Neural-network predictions for possibly hypothetical materials (not simulated directly)

[ML-r²SCAN+rVV10] K₂Zn₃AlF₁₂(001) slab (space group C2): surface energy = 0.43 J/m²
[ML-GGA-PBEsol] Nb₇MoN₁₂(111̄) slab (space group Pm): surface energy = 1.77 J/m²
[ML-r²SCAN+rVV10] AgCuS4 (space group P2/c), (011) surface: surface energy = 0.42 J/m²
[ML-r2SCAN meta-GGA] Zr₂Zn₃Y(011̄5) slab (space group R3̄m): surface energy = 1.51 J/m²